Estimated by a model fitted to DFT

Formula, Symmetry, System, Method, Migration barrier [eV]
rutile SnO₂, -, "migration of the niobium interstitial, net charge +5", estimated DFT (r2SCAN), 1.16
diamond-cubic C, -, "migration of the zinc interstitial, net charge 0", surrogate DFT (r2SCAN), 1.71
bixbyite Sc₂O₃, -, "carbon–vacancy pair moving on the oxygen sublattice, net charge 0", ML-estimated DFT (r2SCAN), 2.36
YOF, R-3m, "Lu migration by the vacancy mechanism, rhombohedral, on Y's site, paired with a vacancy of Y, charge -3", surrogate DFT (r2SCAN), 3.13
wurtzite ZnO, -, "migration of the molybdenum interstitial, net charge 0", ML-estimated DFT (r2SCAN), 1.06
wurtzite BeO, -, "rhenium–vacancy pair moving on the beryllium sublattice, singly negative", estimated hybrid DFT (HSE06), 2.62
α-quartz SiO₂, -, "migration of the boron interstitial, singly positive", ML-estimated DFT (r2SCAN), 1.38
zircon-type HfSiO₄, -, "migration of the tungsten interstitial, net charge +4", ML-predicted DFT (r2SCAN), 1.14
3C-SiC, -, "rhenium–vacancy pair moving on the silicon sublattice, doubly negative", estimated DFT (r2SCAN), 3.69
θ-Al₂O₃, -, "migration of the magnesium interstitial, net charge 0", surrogate DFT (r2SCAN), 0.59
monoclinic ZrO₂, -, "migration of the zinc interstitial, doubly positive", ML-predicted DFT (r2SCAN), 2.14
ZnTe, F-43m, "Ga migration by the interstitial mechanism, zinc-blende, charge 0", estimated DFT (r2SCAN), 1